Estimates for ideal, clean interfaces

ML-predicted r2SCAN+rVV10 run on Im-3m Fe(110) on P63/mmc Na3P(0001) (remark: this method failed a lab check: work of separation) finished: ideal work of separation (W_sep) = 0.7 J/m2
ML-predicted r2SCAN+rVV10 run on cubic FeNi3(100) on a tetragonal zinc diphosphide (001) substrate (remark: this method failed a lab check: work of separation) finished: ideal work of separation (W_sep) = 2.8 J/m2
ML-predicted r2SCAN+rVV10 run on Pm-3m Ni3Ge(111) on Pnma TlAgTe(001) (remark: this method failed a lab check: work of separation) finished: ideal work of separation (W_sep) = 1.7 J/m2
ML-predicted r2SCAN+rVV10 run on P41212 Ti5Si4(100) on Pm-3n Mo3Ge(111) finished: ideal work of separation (W_sep) = 4.5 J/m2